Approximate values: calculated results with some random noise added.

Evaluating the band offset VBM(PtSe2) − VBM(PbO) for PbO/PtSe2 bilayer (remark: this method failed a lab check: barrier for holes) with approximate r2SCAN+rVV10 with HSE06 band edges gives 0.07 eV.
Property: band offset VBM(PtSe2) − VBM(Sb2Te2Se); system: Sb2Te2Se/PtSe2 bilayer (remark: this method failed a lab check: barrier for holes); approximate r2SCAN+rVV10 with HSE06 band edges value: -0.3 eV.
Going by approximate r2SCAN+rVV10 with HSE06 band edges, the band offset VBM(In2Se3-down) − VBM(BiTeBr) for BiTeBr/In2Se3-down bilayer (remark: this method failed a lab check: barrier for holes) should be about 1.02 eV.
Based on approximate r2SCAN+rVV10 with HSE06 band edges, the band offset VBM(PdSe2) − VBM(MoSeTe) for MoSeTe/PdSe2 bilayer (remark: this method failed a lab check: barrier for holes) is estimated at about -0.3 eV.
